1. Na3HoCl6 in P21/c: ML-HSE06 high-frequency relative permittivity 2.65
2. Ga4Te3S in R3m, rhombohedral: ML-r2SCAN ε_elec from r2SCAN 8.1
3. Y3InRh4O12 in Pm: ML-HSE06 high-frequency relative permittivity 6.24
4. NiGaSnS4 in P31, trigonal: ML-HSE06 high-frequency relative permittivity 7.59
5. RbPSe3 in P3121, trigonal: ML-r2SCAN ε_elec from r2SCAN 5.05
6. KLaGeTe4 in P-1, triclinic: ML-r2SCAN ε_elec from r2SCAN 6.93
7. CsRbK2OI2 in I4mm, tetragonal: ML-HSE06 high-frequency relative permittivity 2.79
8. Li3TiFeGe2O9 in P1: ML-r²SCAN+U and HSE06 high-frequency relative permittivity 3.41
9. W2Se3S in P-1, triclinic: ML-HSE06 high-frequency relative permittivity 11.2
10. Ag3ScV2O8 in Fddd, orthorhombic: ML-r2SCAN high-frequency relative permittivity 5.04
11. Ba2LuTaO6 in Fm-3m: ML-HSE06 high-frequency relative permittivity 4.09
12. SrLaAlHfO6 in R3, rhombohedral: ML-HSE06 high-frequency relative permittivity 4.03
13. K10Gd2Ag5BiF24 in P21/c: ML-r2SCAN ε_elec from r2SCAN 2.37
14. CdZnSe2 in R3m, rhombohedral: ML-HSE06 high-frequency relative permittivity 6.09
15. Rb2NaFeCl6 in Fm-3m, cubic: ML-HSE06 high-frequency relative permittivity 2.93
16. AsRhSe in P213, cubic: ML-r2SCAN high-frequency relative permittivity 19.1
17. SrMn2As2 in P-3m1, trigonal: ML-r²SCAN and HSE06 high-frequency relative permittivity 8.7
18. Y4Hf3P3N13 in P-421m: ML-HSE06 high-frequency relative permittivity 5.94
19. Cs(HF)(H2PO4) in Pna21, orthorhombic: ML-HSE06 high-frequency relative permittivity 2.16
20. PrRhS3 in Pnma: ML-r²SCAN and PBEsol+U high-frequency relative permittivity 15.5
21. SrMg3Pb4S8 in C2/c, monoclinic: ML-r²SCAN and r²SCAN+rVV10 high-frequency relative permittivity 8.0
22. LiSrBO3 in P21/c, monoclinic: ML-r2SCAN ε_elec from r2SCAN 2.84
23. CClF3 in Cmc21: ML-r2SCAN ε_elec from r2SCAN 2.02
24. Y4CuNi3O10 in P-3m1, trigonal: ML-HSE06, on the structure from r²SCAN ε∞ (HSE06) 4.49
25. SrAgP3O9 in P212121, orthorhombic: ML-r2SCAN high-frequency relative permittivity 2.64
26. LiGdSb4O12 in C2/c, monoclinic: ML-r2SCAN high-frequency relative permittivity 3.87
27. KMgFeF6 in P321, trigonal: ML-r²SCAN+U and HSE06 high-frequency relative permittivity 2.00
28. LaVO4 in I41/a, tetragonal: ML-r2SCAN ε_elec from r2SCAN 4.49
29. Ag4(SO4)Mo in P213, cubic: ML-r2SCAN ε_elec from r2SCAN 6.11
30. Mg7CaTi8O24 in I4mm: ML-HSE06 high-frequency relative permittivity 4.29
31. La2H9S3O12F9 in Cm: ML-r2SCAN high-frequency relative permittivity 2.25
32. CaAg2F8 in I422, tetragonal: ML-r2SCAN ε_elec from r2SCAN 2.74